# Properties predicted by machine learning

When K-ended KMgF3(001) covered by Ag(111) is calculated with ML-r²SCAN+rVV10 (remark: this method failed a lab check), the reversible work per unit area to separate the interface into two free surfaces is 0.3 J/m2.
We ran an ML model of a dielectric-dependent hybrid + SOC on a LaGaxSc1−xO3 (x = 0.75)/KNbxSb1−xO3 (x = 0.5) heterostructure, strained to AgTa0.75Nb0.25O3 (001) (remark: this method failed a lab check) and found that its VBO (LaGa0.75Sc0.25O3 − KNb0.5Sb0.5O3) is 0.3 eV.
We ran ML-r²SCAN+D3 on amorphous Ge41Sb5Te26Se28 (remark: a learned potential made the glass) and found that its E_form is 0.0 eV atom⁻¹.
When monoclinic Fe2 Ga4 O9 in Cc is calculated with ML-HSE06 with spin-orbit coupling where it matters, the effective mass of electrons is 16 m0.
We ran ML-r2SCAN on hexagonal N2 Ti4 Zn1 in P63/mmc and found that its formation energy per atom is -1.2 eV atom⁻¹.
When BaMg2Sn2 in I4/mmm is calculated with ML-r2SCAN, the electron-phonon resistivity at 300 K is 60 uOhm cm.
We ran ML-r²SCAN with HSE06 band edges on Li on the Ca site in triclinic CAS2 (CaAl2Si2O8) in P-1 (growth conditions most conducive to defect formation) (remark: further charges may be stable) and found that its defect formation energy E^f for a mid-gap Fermi level is 0.6 eV.
We ran ML-r2SCAN on triclinic chromium trioxide (CrO3) in P-1 and found that its shear modulus G is 9 GPa.
When cubic Ba2 Mn1 O6 Ti1 in Fm-3m is calculated with ML-r²SCAN+U, the shear modulus G is 116 GPa.
We ran an ML model of the study of a defect (r²SCAN, against HSE06's band edges) on Se on the Si site in tetragonal Ag6 O8 S1 Si1 in I41/amd (remark: further charges may be stable) and found that its defect formation energy for a midgap Fermi level, minimized over the allowed atomic chemical potentials is 1.1 eV.
When amorphous Ge65Se35 is calculated with ML-r²SCAN+rVV10 (remark: a learned potential made the glass), the mass density (ρ) is 4.9 g/cm³.
We ran ML-r2SCAN on the (010) surface of Na2MnS2 in Ibam and found that its ionization potential (IP) is 4.1 eV.
When the (110) surface of Fr3Ag6Te2Se4 in Imm2 is calculated with ML-r²SCAN+rVV10, the vacuum work function is 4.2 eV.
We ran ML-r²SCAN+rVV10 on CaIn2Te4 in Pbca and found that its shear modulus G is 13 GPa.
When Al on the Ge site in monoclinic Ge1 Pd1 S3 in C2/m is calculated with ML-r²SCAN+rVV10 with HSE06 band edges (remark: further charges may be stable), the (0/-1) thermodynamic transition level above the valence band edge is 0.4 eV.
We ran an ML model of a dielectric-dependent hybrid + SOC on a LaxBi1−xScO3 (x = 0.5)/LaGaO3 heterostructure, strained to NaTaO3 (001) (remark: this method failed a lab check) and found that its CBO (LaGaO3 − La0.5Bi0.5ScO3) is 1.0 eV.
When Ba0.5Pb0.5TiO3/SrSnO3 on Ba0.5Ca0.5HfO3(001) is calculated with an ML model of a dielectric-dependent hybrid + SOC (remark: this method failed a lab check), the CBO (SrSnO3 − Ba0.5Pb0.5TiO3) is 0.2 eV.
When rhombohedral Al1 Au4 La1 Sc2 in R-3m is calculated with ML-r2SCAN, the B_0 is 95 GPa.
We ran ML-r²SCAN+rVV10 with HSE06 band edges on Fm-3m CaF2(110) on I41/a CaMoO4(001) and found that its VBO (CaF2 − CaMoO4) is -1.5 eV.
We ran ML-r²SCAN+rVV10 with HSE06 band edges on Mn2Au(001) [I4/mmm]/BaHCl(001) [P4/nmm] (remark: this method failed a lab check) and found that its n-SBH is 1.7 eV.
We ran ML-r²SCAN+rVV10 on R-3c IrF3(0001) on I4/mmm TiAl3(112) (remark: this method failed a lab check) and found that its work per unit area to separate the interface into two free surfaces is 4.0 J/m2.
We ran ML-r²SCAN+rVV10 on triclinic H20 N4 O6 Pu18 V1 in P-1 and found that its B_0 is 86 GPa.
We ran ML-r2SCAN on the (011) surface of triclinic Ni5 O16 P4 in P-1 and found that its vacuum work function is 7.1 eV.
When ruthenium in molybdenum at 600 K is calculated with ML-r2SCAN, the free energy of grain boundary segregation is -1.0 eV.